Surrogate-model predictions for real and hypothetical materials.

When rhombohedral Ti3HgRu4O14 (titanium mercury ruthenium oxide) (R-3m) is calculated with ML-r2SCAN, the min(E_non-FM) − EFM is -23 meV per magnetic atom.